According to ML-r2SCAN meta-GGA, GaMnCrNb [P$\bar{4}$] has a reflectance (450 nm) of 55 %.
According to ML-r2SCAN+rVV10, SnSc$_{2}$Te$_{4}$ [Cm] has a mean sound speed of 2.2 km/s.
At the ML-r2SCAN+U level, RbK2NaIn4O8 [R-3m] shows a vibrational free energy (50 K) of 51 meV/atom.
According to ML-r2SCAN meta-GGA, Mo5Ir [P-62m] has a resistivity times mean free path of 8 ×10⁻¹⁶ Ω m².
According to ML-r2SCAN+rVV10, BiNiMgLa$_{2}$ [P4/mmm] has a density of 7.1 g/cm³.
At the ML-r2SCAN meta-GGA level, Ni$_{2}$GaAl$_{2}$Zr$_{7}$ [P4/mcc] shows a Curie Weiss temperature of 42 K.
According to ML-r2SCAN + spin-orbit coupling, LaCsP$_{4}$O$_{12}$ [P2$_{1}$] has a conduction spin splitting coefficient α of 0.090 eV Å.
According to ML-r2SCAN meta-GGA, InSnPt$_{2}$ [I4/mmm] has an elastic constant (C33) of 235 GPa.
At the ML-r2SCAN meta-GGA level, GaCu$_{2}$PN$_{4}$ [I$\bar{4}$] (T/K = 300) shows a tunnelling percent of conductivity of 1.
According to ML-r2SCAN meta-GGA, PtRh$_{6}$Fe [P4/mmm] has a resistivity times mean free path along worst axis of 9 ×10⁻¹⁶ Ω m².
According to ML-r2SCAN+rVV10, Nb4P3N [R3m] has a width of hyperbolic range of 0.00 eV.
According to ML-r2SCAN + spin-orbit coupling, AgGdS$_{2}$ [P4$_{1}$2$_{1}$2] has a r2SCAN gap with the coupling of 1.9 eV.